Surrogate-model predictions for possibly hypothetical materials (not first-principles results)

ML-r2SCAN meta-GGA predicts that Ti$_{3}$V$_{13}$B$_{17}$ (Cmcm) has a modulus of rigidity of 238 GPa. ML-r2SCAN meta-GGA predicts that Ba$_{2}$Zn$_{3}$In$_{5}$ (Ibam) has a modulus of rigidity of 26.7 GPa. ML-GGA-PBEsol predicts that Ac2B15 (R-3m) has a modulus of rigidity of 143 GPa. ML-r2SCAN meta-GGA predicts that KLiPbF$_{6}$ (Pna2$_{1}$) has a modulus of rigidity of 16.2 GPa. ML-r2SCAN meta-GGA gives TiTaPt$_{2}$ (P4/mmm) a modulus of rigidity of 115 GPa. ML-r²SCAN+rVV10 predicts that Li3TaTe4 (P-43m) has a modulus of rigidity of 4.30 GPa. ML-r2SCAN meta-GGA gives MnFe4CoSn3Rh2 (I4/mmm) a modulus of rigidity of 57 GPa. ML-r2SCAN meta-GGA gives Sc3Ni8Sb (R3m) a modulus of rigidity of 63 GPa. ML-r2SCAN meta-GGA predicts that LaTaSn3 (P63/mmc) has a modulus of rigidity of 41.4 GPa. ML-r2SCAN meta-GGA predicts that Cd$_{2}$SnGeN$_{4}$ (Fmmm) has a modulus of rigidity of 63 GPa. ML-r2SCAN meta-GGA predicts that MnPd$_{5}$Al$_{2}$ (I4/mmm) has a modulus of rigidity of 65 GPa. ML-r2SCAN meta-GGA predicts that Mg$_{4}$O$_{3}$ (I$\bar{4}$3d) has a modulus of rigidity of 44.4 GPa.